Surrogate-model predictions

crystal; theory; remark; W_sep [J m-2]
In4Sn3O12(001) (P-1) on a La2O3(01-11) (P-3m1) substrate; ML-r2SCAN+rVV10; -; 1.44
VIr3(111) (Pm-3m) on a SiO2(01-11) (P3221) substrate; ML-r2SCAN+rVV10; this method failed a lab check: work of separation; 2.01